Surrogate-model predictions for known or invented materials (not simulated directly).

1. tetragonal thorium oxysulfide (001) covered by orthorhombic nickel monosilicide (111): ML-r2SCAN+rVV10 with HSE06 band edges (remark: this method failed a lab check) electron injection barrier -0.15 eV